A fitted model's guesses for materials that may not exist (not first-principles results)

When Ge2Ni2PtRu [Pmc21, orthorhombic] is calculated with ML-r²SCAN, the interband ε2 (0.75 eV) is 45.